Approximate values from a learned model for materials that may not exist (not simulated directly)

erbium arsenide on top of gallium antimonide (110) by ML-r2SCAN meta-GGA => interface energy 0.7 J/m²
Cs3Zn2CaCl9 in P-3m1 by ML-r2SCAN+rVV10 => hole mass 1.8 m_e